According to ML-r2SCAN+rVV10, monoclinic Ca2Sb2S5 (P21/c) has a hole effective mass of 0.74 m_0.